{"formula": "orthorhombic Cu2Pd3Zr3", "sg": "Cmcm", "xc": "ML-r2SCAN", "lowest principal unscreened plasma frequency [eV]": 2.6}
{"formula": "SrLa3As4O12", "sg": "Pm", "xc": "ML-r2SCAN+U", "C11 [GPa]": 117}
{"formula": "tetragonal V3Mg4O10", "sg": "I4/mmm", "case": "(001) slab", "xc": "ML-r2SCAN", "mean tensile surface stress (τ11 + τ22)/2 [N/m]": 0.4}
{"formula": "orthorhombic Sn5Ru6Fe", "sg": "Immm", "xc": "ML-r2SCAN", "Drude plasma energy (maximum over directions) [eV]": 3.5}
{"formula": "orthorhombic Ag2IrMg8", "sg": "Immm", "xc": "ML-r2SCAN", "density [g cm⁻³]": 4.8}
{"formula": "tetragonal Mo3Hf2Ta", "sg": "P4/mmm", "xc": "ML-r2SCAN", "C66 [GPa]": 39}
{"formula": "GdB2Ir8Pd3Pt3", "sg": "P321", "xc": "ML-r2SCAN", "real part ε1 of the complex permittivity for 633 nm light": -11}
{"formula": "tetragonal Bi2Ca2Sr2S", "sg": "I4/mmm", "xc": "ML-HSE06", "clamped-ion polarisability [Å³ per formula unit]": 39}